Machine-learning estimates, not calculations

crystal, system, method, binding energy (attraction positive) for Bi_Si(0) + Fe_i(0) → Bi_Si–Fe_i(0) [eV]
silicon, Bi_Si-Fe_i complex, ML-estimated HSE06, 0.09